Crystal  Theory  Remark  Hole barrier from the first layer into the second [eV]
SiGe (Ge content 25%)/SiGe (Ge content 18.75%) grown on Si0.875Ge0.125(001)  ML-HSE06+SOC  this method failed a lab check  0.07
Ge/Si0.78125Ge0.21875 on GaSb(001)  ML-HSE06+SOC  this method failed a lab check  0.36
InGaAs (In content 25%)/HgMgS (Hg content 18.75%) grown on GaAs(110)  ML-HSE06+SOC  this method failed a lab check  2.05
InAlP (In content 56.25%)/Al0.25Ga0.75As0.75Sb0.25 grown on In0.75Ga0.25P(001)  ML-HSE06+SOC  this method failed a lab check  -0.81
AlSb/AlAs0.25P0.3125Sb0.4375 grown on InP(001)  ML-HSE06+SOC  this method failed a lab check  0.58
InAlAs (In content 93.75%)/AlSb grown on GaSb(001)  ML-HSE06+SOC  this method failed a lab check  -0.22
Al0.5Ga0.5As0.0625Sb0.9375/InGaSb (In content 12.5%) grown on In0.8125Al0.1875As(001)  ML-HSE06+SOC  this method failed a lab check  -0.32
Ge/HgZnSe (Hg content 6.25%) grown on Si0.125Ge0.875(110)  ML-HSE06+SOC  this method failed a lab check  1.39
AlAsP (P content 87.5%)/In0.75Ga0.25As0.5625P0.4375 grown on InP(001)  ML-HSE06+SOC  this method failed a lab check  -0.40
In0.625Ga0.375As/In0.125Al0.875As0.5Sb0.5 on InAs(001)  ML-HSE06+SOC  this method failed a lab check  0.09
Al0.125Ga0.875Sb/In0.0625Al0.9375As0.375Sb0.625 on InP(001)  ML-HSE06+SOC  this method failed a lab check  0.68
In0.25Al0.75P/Ge0.9375Sn0.0625 on InP0.875Sb0.125(110)  ML-HSE06+SOC  this method failed a lab check  -1.23
InGaSb (In content 6.25%)/InGaSb (In content 18.75%) grown on InP(001)  ML-HSE06+SOC  this method failed a lab check  -0.04
ZnS0.25Se0.4375Te0.3125/In0.1875Al0.8125As0.6875Sb0.3125 grown on GaAs(001)  ML-HSE06+SOC  this method failed a lab check  -0.70
Al0.125Ga0.875As0.75P0.25/In0.0625Al0.9375Sb on AlAs0.55Sb0.45(110)  ML-HSE06+SOC  this method failed a lab check  -0.53
In0.5Al0.4375Ga0.0625As/InP grown on InP(110)  ML-HSE06+SOC  this method failed a lab check  0.23
In0.125Al0.375Ga0.5N/AlGaN (Al content 87.5%) grown on ZnO(0001)  ML-HSE06+SOC  this method failed a lab check  0.25
SiGe (Ge content 90.625%)/Hg0.125Cd0.3125Mg0.5625S grown on GaP0.875Sb0.125(001)  ML-HSE06+SOC  this method failed a lab check  2.25
ZnS/GaAs grown on GaAs(001)  ML-HSE06+SOC  this method failed a lab check  -1.37
In0.6875Al0.3125As0.875Sb0.125/In0.8125Ga0.1875As on InP(001)  ML-HSE06+SOC  this method failed a lab check  0.01
GaPSb (Sb content 81.25%)/In0.6875Ga0.3125As0.625Sb0.375 grown on In0.875Al0.125As(001)  ML-HSE06+SOC  this method failed a lab check  0.13
In0.75Al0.25P0.75Sb0.25/AlGaAs (Al content 81.25%) grown on Al0.125Ga0.875As(001)  ML-HSE06+SOC  this method failed a lab check  0.68
GaAsP (P content 31.25%)/AlAsP (P content 31.25%) grown on InP(001)  ML-HSE06+SOC  this method failed a lab check  0.57
AlGaN (Al content 12.5%)/In0.125Al0.125Ga0.75N grown on Al0.6875Ga0.3125N(0001)  ML-HSE06+SOC  this method failed a lab check  -0.21